Predictions of a model fitted to DFT:

Compound, Functional, Remark, Density [g/cm³]
"amorphous nickel-lanthanum-tungsten (45 at.% Ni, 44 at.% La and 11 at.% W)", ML-r²SCAN, a learned potential made the glass, 8.1
amorphous Ge20Si24Te56, ML-r2SCAN+rVV10, a learned potential made the glass, 4.7
amorphous Ti/La-doped Bi2O3 (17 cation % Ti and 3 cation % La), ML-r2SCAN+rVV10, a learned potential made the glass, 7.9
amorphous silicon-selenium (69 at.% Si and 31 at.% Se), ML-r2SCAN+rVV10, a learned potential made the glass, 3.2
amorphous Sb36Si5Se59, ML-r2SCAN+rVV10, a learned potential made the glass, 4.9
amorphous W/Bi-doped Ta2O5 (11 cation % W and 3 cation % Bi), ML-r2SCAN+rVV10, a learned potential made the glass, 7.2
"amorphous germanium-antimony-sulfur (40 at.% Ge, 24 at.% Sb and 36 at.% S)", ML-r2SCAN+rVV10, a learned potential made the glass, 4.5
amorphous La20.6Hf10.5Si9.3O38.2N21.5, ML-r2SCAN+rVV10, a learned potential made the glass, 6.5